Estimated by a model fitted to DFT

1. hexagonal Zr5Ge3(0001)/tetragonal BaCu2O2(001) interface: ML-predicted r²SCAN+rVV10 (remark: this method failed a lab check: work of separation) separation work 2.64 J/m2